the W3Os–amorphous Al2O3 interface, with 2 O/nm² at the interface was studied in ML-r2SCAN meta-GGA (remark: a learned potential made the glass), where its ideal work of separation with unrelaxed surfaces equals 2.33 J/m2. the crystalline ReCd–amorphous HfO2 interface, with 4.5 O/nm² at the interface was studied in ML-r2SCAN meta-GGA (remark: a learned potential made the glass), where its ideal work of separation with unrelaxed surfaces equals 2.27 J/m2. Within ML-r2SCAN meta-GGA, the Ca3Ru–amorphous Al2O3 interface (remark: a learned potential made the glass) is found to have an ideal work of separation with unrelaxed surfaces of 2.49 J/m2. Within ML-r2SCAN meta-GGA, the PtW–amorphous HfO2 interface (remark: a learned potential made the glass) is found to have an ideal work of separation with unrelaxed surfaces of 2.36 J/m2. the InZr–amorphous HfO2 interface was studied in ML-r2SCAN meta-GGA (remark: a learned potential made the glass), where its ideal work of separation with unrelaxed surfaces equals 1.68 J/m2. Within ML-r2SCAN meta-GGA, the crystalline Ta3YC4–amorphous Al2O3 interface (remark: a learned potential made the glass) is found to have an ideal work of separation with unrelaxed surfaces of 1.69 J/m2. the Mg–amorphous SiO2 interface was studied in ML-r2SCAN meta-GGA (remark: a learned potential made the glass), where its ideal work of separation with unrelaxed surfaces equals 1.09 J/m2. the crystalline Zr3TiN4–amorphous HfSiO4 interface, with 4.5 O/nm² at the interface was studied in ML-r2SCAN meta-GGA (remark: a learned potential made the glass), where its ideal work of separation with unrelaxed surfaces equals 3.32 J/m2. Within ML-r2SCAN meta-GGA, Cu3Lu on amorphous Al2O3 (remark: a learned potential made the glass) is found to have an ideal work of separation with unrelaxed surfaces of 2.34 J/m2. the Pt3Rh–amorphous HfO2 interface, with 7 O/nm² at the interface was studied in ML-r2SCAN meta-GGA (remark: a learned potential made the glass), where its ideal work of separation with unrelaxed surfaces equals 1.96 J/m2. Within ML-r2SCAN meta-GGA, the PtV–amorphous ZrO2 interface (remark: a learned potential made the glass) is found to have an ideal work of separation with unrelaxed surfaces of 3.04 J/m2. the Y3Zn–amorphous HfO2 interface was studied in ML-r2SCAN meta-GGA (remark: a learned potential made the glass), where its ideal work of separation with unrelaxed surfaces equals 3.78 J/m2.